Approximate values from a learned model for real and hypothetical materials (not simulated directly):

* orthorhombic silver(I) chromate: ML-r²SCAN electronic dielectric constant 5.93
* NiTi12Hf3C9N2 (Cmcm): ML-r²SCAN predicted E_g 0.00 eV
* Dy3GdO6 (R-3), O migration by the vacancy mechanism, charge: -2, path: the easiest: ML-r2SCAN on a learned potential's paths migration barrier E_m 0.90 eV
* Li(110) on Ti-terminated orthorhombic perovskite-type CaTiO3(010): ML-r2SCAN+rVV10 (remark: this method failed a lab check) interfacial cleavage energy 1.80 J/m^2
* Pb(111) on C40-type NbSi2(11−21): ML-r2SCAN+rVV10 (remark: this method failed a lab check) interfacial cleavage energy 1.44 J/m^2
* a-Sr0.56Ta0.44O1.66: ML-r2SCAN with HSE06's shift (remark: a learned potential made the glass; this method failed a lab check) predicted Tauc bandgap E_g 5.23 eV
* CsSb2O6 (Fd-3m): ML-r2SCAN+rVV10 predicted E_g 0.00 eV
* Hf2O9As2 (Cmce): ML-r²SCAN (remark: without LO-TO splitting) highest Γ-point phonon frequency 1033 cm-1
* 1L Bi2Se3 contacted by Ti3C2Cl2: ML-r2SCAN+rVV10 unrelaxed work of adhesion 0.23 J/m^2
* β-Al0.25In0.25Ga1.5O3/β-(AlxGa1−x)2O3 (x = 0.625) grown on β-Al0.75Ga1.25O3(010): an ML model of a dielectric-dependent hybrid with spin–orbit coupling (remark: this method failed a lab check) conduction band step from β-Al0.25In0.25Ga1.5O3 to β-Al1.25Ga0.75O3 1.41 eV
* amorphous Zn66Ga25Si9 oxide: ML-r²SCAN (remark: a learned potential made the glass) ε(0) 11.3
* ZnHgMg2Se4 (I-42m), yttrium on the zinc site (Y_Zn), under the most favorable growth conditions for the defect: ML-r2SCAN+rVV10 with HSE06 band edges (remark: further charges may be stable) defect formation enthalpy with the Fermi energy at midgap 0.95 eV